# Neural-network predictions for possibly hypothetical materials (not calculations)

crystal, space group, theory, c-axis hole effective mass [m0]
Tb3CuGeSe7, "P6_3, #173", ML-r2SCAN meta-GGA, 2.83
PtHfO4, "I4_1md, #109", ML-r2SCAN meta-GGA, 2.38
InWO4, "P-3m1, #164", ML-r2SCAN+U, 0.86
SnHfSe3, "Amm2, #38", ML-r2SCAN meta-GGA, 1.10
HgZnTe2, "Pna2_1, #33", ML-r2SCAN+rVV10, 0.93
In2OSeF2, "P6_3/m, #176", ML-r2SCAN meta-GGA, 1.43
LiNa2AsO2, "I4/mmm, #139", ML-r2SCAN meta-GGA, 4.1
TlCeCr2O8, C2/m, ML-r2SCAN+U, 34
SrLuSi4N7, P63mc, ML-r2SCAN meta-GGA, 0.69
Cs2PtP2, Immm, ML-r2SCAN+rVV10, 0.44
Sc2SbS5, "C2/m, #12", ML-r2SCAN meta-GGA, 1.20
NaZnCrF6, P-31c, ML-r2SCAN+U, 25.2
FrCu2I3, "Cmcm, #63", ML-r2SCAN+rVV10, 3.2
RbBaTaO4, "I4mm, #107", ML-r2SCAN meta-GGA, 6.2
Rb3Tl3SrF8, "R-3m, #166", ML-r2SCAN+rVV10, 6.6
ScFeCrO6, "P-31c, #163", ML-r2SCAN+U, 3.1
RbPdRhF6, P-31c, ML-r2SCAN meta-GGA, 42
Sr7Ta8Al8ZnO40, "P-1, #2", ML-r2SCAN meta-GGA, 5.3
Mg2NpO3N, "P-3, #147", ML-r2SCAN meta-GGA, 8.2
CaScAsF2, P3m1, ML-r2SCAN meta-GGA, 5.4
CsSeO2Cl, P21/m, ML-r2SCAN meta-GGA, 2.03
LiCrP2O5S2, "C2, #5", ML-r2SCAN meta-GGA, 4.7
LiAl7O2N6, "P-3m1, #164", ML-r2SCAN meta-GGA, 15.2
ZnMgSe2, "I-42d, #122", ML-r2SCAN meta-GGA, 0.93